compound & space group & system & theory & remark & result \\
\hline
VBa$_{2}$KP$_{5}$S$_{17}$ & C2/c & - & ML-HSE06 hybrid DFT & - & predicted band gap E$_{g}$ 2.27 eV \\
MgS & Fm-3m & Cl on S's site & ML-DD-RSH-CAM & further charges may be stable & (0/-1) CTL above the VBM 4.45 eV \\
InRb$_{3}$OS$_{2}$ & C2/m & - & ML-r2SCAN+rVV10, averaged at 300 K & - & direction-averaged hole mass 6.2 m_e \\
HfSe$_{2}$O$_{8}$ & Pnma & - & ML-HSE06 hybrid DFT & - & high-frequency relative permittivity 3.03 \\
α-ZrF$_{4}$ & - & - & ML-r2SCAN meta-GGA & - & effective hole mass 5.4 m_e \\
Li(110) on MgO(001) (rock salt structure) & - & - & ML-r2SCAN+rVV10 & this method failed a lab check & work of separation 0.59 J m-2 \\
Ni2CuAuZn4 & R-3m & - & ML-r2SCAN meta-GGA & - & predicted band gap E$_{g}$ 0.00 eV \\
GeRuSi2 & Pmc21 & (010) surface & ML-GGA-PBEsol & - & E$_{surf}$ 1.59 J m-2 \\
PtNi$_{5}$Zr$_{2}$B & I4mm & - & ML-r2SCAN, quasi-harmonic to first order & - & average linear CTE at 300 K (r2SCAN) 9.6 ×10⁻⁶ K⁻¹ \\
Be$_{3}$Ni$_{4}$Sb (001) & P4/nmm & - & an ML model of the study of adsorption in HSE06 (starting from r2SCAN+rVV10's structures) & - & HSE06 adsorption energy of O 2.23 eV \\
NaLi5MgTe4 & R3m & (10-14) surface, from the bulk band edges & ML-HSE06 hybrid DFT & - & VBM depth below vacuum 5.11 eV \\
Ba$_{3}$Ti$_{2}$Ge$_{12}$Os$_{4}$Pt$_{6}$ & P$\bar{4}$ & - & ML-r2SCAN meta-GGA & - & shear modulus 58 GPa \\
CoSe$_{2}$ & C2/m & neutral V$_\text{Co}$ defect, Co-rich conditions & ML-r2SCAN+U & - & formation energy E$_{f}$ 1.44 eV \\
Hf3Si2GeSe12 & C2 & - & ML-HSE06 hybrid DFT & - & predicted band gap E$_{g}$ 1.66 eV \\
MgZnSe2 & R3m & Se vacancy, in the growth that favours it most & ML-r2SCAN+rVV10 with HSE06 band edges & further charges may be stable & formation energy ΔE$_{f}$ with the Fermi level at the center of the bandgap 2.05 eV \\
β-Ga$_{0.5}$Al$_{1.5}$O$_{3}$/β-Ga$_{0.75}$Al$_{1.25}$O$_{3}$ heterostructure on a ($\bar{2}$01) β-Al$_{0.25}$Ga$_{1.75}$O$_{3}$ substrate & - & - & an ML model of a dielectric-dependent hybrid + SOC & this method failed a lab check & CBO (second layer − the first layer) -0.19 eV \\